# Approximate values from a learned model

ML-PBEsol + SOC gives Ir8Cu in I4/mmm, tetragonal a resistivity ρ at 300 K of 22.8 μΩ·cm.
ML-r2SCAN with HSE06 band edges gives Ti2Pd on CdS(10-10) (remark: this method failed a lab check) an electron injection barrier of 0.02 eV.
ML-r2SCAN+rVV10 gives Bi6CuBa18As2S3 in Cm, monoclinic an enthalpy of formation of -1.27 eV atom⁻¹.
an ML model of the study of adsorption in HSE06 (starting from r2SCAN's structures) gives a (112)-oriented surface of GaHfRh2 in I4/mmm, tetragonal a HSE06 adsorption energy of Cl of -1.76 eV.
ML-r²SCAN predicts that the (114) surface of NdBN in Cmcm has an E_vac − E_F of 2.31 eV.
ML-r²SCAN predicts that Al3Si in P-4m2, tetragonal has a direction-averaged coefficient of linear thermal expansion (CLTE) at 300 K of 16.2 ×10⁻⁶ K⁻¹.
ML-HSE06 + SOC gives an InP/Ga0.75In0.25As heterostructure on GaAs(001) (remark: this method failed a lab check) a valence-band edge of InP above that of In0.25Ga0.75As of -0.39 eV.
ML-r2SCAN+rVV10 with HSE06 band edges gives tetragonal Ta5Ge3(110)/cubic CrN(100) (remark: this method failed a lab check) an electron injection barrier of 0.41 eV.
ML-GGA-PBEsol predicts that Al2Au2Ce in P4/nmm, tetragonal has a bulk modulus of 109 GPa.
ML-r2SCAN+rVV10 predicts that Pd(001) on B-ended W2B(001) (CuAl2 structure) (remark: this method failed a lab check) has an ideal work of separation (W_sep) of 4.43 J/m2.
ML-r2SCAN+rVV10 predicts that the (0001) surface of Ag2PtF6 in R-3 (from the bulk band edges) has a VBM depth below vacuum of 7.73 eV.
ML-r2SCAN+rVV10 gives Ir3Te in I4/mmm, tetragonal an enthalpy of formation of 0.11 eV atom⁻¹.
ML-r²SCAN gives a (10-11)-oriented surface of NaSbTe2 in R-3, rhombohedral a VBM depth below vacuum of 4.81 eV.
ML-r2SCAN+rVV10 and HSE06 predicts that HfRbP2S7 in C2, monoclinic has an ε(0) of 9.1.
ML-r²SCAN predicts that the (102) surface of TiZr2N3 in Pnma has a surface energy per unit area of 1.67 J/m2.
ML-r²SCAN predicts that Sr3Zn7Cu2 in R-3m has an enthalpy of formation of -0.16 eV atom⁻¹.
ML-HSE06 + SOC gives a GaSb0.75As0.25/Al0.75In0.25P heterostructure on GaSb(001) (remark: this method failed a lab check) a valence-band edge of GaAs0.25Sb0.75 above that of In0.25Al0.75P of 0.89 eV.
ML-r2SCAN+rVV10 predicts that monolayer WSi2N4 on Nb2CS2 has an unrelaxed work of separation W_sep of 0.34 J/m2.
an ML model of the study of adsorption in HSE06 (starting from r2SCAN's structures) predicts that a (20-1)-oriented surface of Sn4Fe3 in C2/m, monoclinic has a HSE06 adsorption energy of H of -0.24 eV.
ML-HSE predicts that N vacancy in C9H10N2S2 in P-1 (remark: further charges may be stable) has a (0/−1) acceptor level above the valence band of 2.70 eV.
ML-HSE gives SrLuCuSe3 in Cmcm an electronic contribution to the dielectric constant of 6.38.
ML-r²SCAN gives the (116) surface of SrCa2Zn2 in Cmmm a surface energy per unit area of 0.57 J/m2.
ML-r²SCAN predicts that amorphous Ba56Zr44 oxynitride with 24% N (remark: a learned potential made the glass) has a low-frequency dielectric constant of 18.1.
ML-HSE gives Nb3K3Si2O13 in P-62c, hexagonal an electronic contribution to the dielectric constant of 3.81.